Estimates for ideal, clean interfaces

[surrogate r²SCAN+rVV10] I41/a CaWO4(001) on Pm-3m TlCl(110): work per unit area to separate the interface into two free surfaces = 0.3 J/m2
[surrogate r²SCAN+rVV10] cubic FeRh (100)/bcc Nb (111) interface: work per unit area to separate the interface into two free surfaces = 4.5 J/m2
[surrogate r²SCAN+rVV10] P42/mnm MoO2(100) on I4/mcm Mo5Ge3(101): work per unit area to separate the interface into two free surfaces = 2.4 J/m2
[surrogate r²SCAN+rVV10] orthorhombic YGe3 (001)/β-BaB2O4 (11-20) interface (remark: this method failed a lab check: work of separation): work per unit area to separate the interface into two free surfaces = 0.9 J/m2
[surrogate r²SCAN+rVV10] tetragonal Ba2Nb5O9 (001)/cubic SrMg (111) interface: work per unit area to separate the interface into two free surfaces = 1.9 J/m2
[surrogate r²SCAN+rVV10] fcc Cu (111)/MAX-phase Ti2GaN (0001) interface: work per unit area to separate the interface into two free surfaces = 4.3 J/m2
[surrogate r²SCAN+rVV10] chalcopyrite MgGeAs2 (100)/hexagonal InN (11-20) interface: work per unit area to separate the interface into two free surfaces = 1.6 J/m2
[surrogate r²SCAN+rVV10] Pnma ZrGe(110) on F-43m SiGe(110) (remark: this method failed a lab check: work of separation): work per unit area to separate the interface into two free surfaces = 2.1 J/m2
[surrogate r²SCAN+rVV10] Fm-3m Al(111) on I41md TaP(001): work per unit area to separate the interface into two free surfaces = 4.1 J/m2
[surrogate r²SCAN+rVV10] Au (001) deposited on Zr-terminated SrZrO3 (101) (remark: this method failed a lab check: a work of adhesion's change between two substrates): reversible work per unit area to separate the interface into two free surfaces = 1.1 J/m2
[surrogate r²SCAN+rVV10] trigonal TiSe2 (0001)/cubic GaSb (100) interface (remark: this method failed a lab check: work of separation): work per unit area to separate the interface into two free surfaces = 0.4 J/m2
[surrogate r²SCAN+rVV10] tetragonal Ta3B2 (100)/fcc Th (100) interface: work per unit area to separate the interface into two free surfaces = 3.2 J/m2
[surrogate r²SCAN+rVV10] orthorhombic Sr2PdO3 (001)/α-SrBr2 (100) interface: work per unit area to separate the interface into two free surfaces = 0.6 J/m2
[surrogate r²SCAN+rVV10] monoclinic ScAl3N4 (010) [wurtzite (11-20)]/orthorhombic perovskite NaMgF3 (010) interface: work per unit area to separate the interface into two free surfaces = 1.9 J/m2
[surrogate r²SCAN+rVV10] orthorhombic Rh2S3 (010)/cubic BaF2 (110) interface: work per unit area to separate the interface into two free surfaces = 0.4 J/m2
[surrogate r²SCAN+rVV10] cubic RuAl (100)/cubic LuRh2 (110) interface: work per unit area to separate the interface into two free surfaces = 4.5 J/m2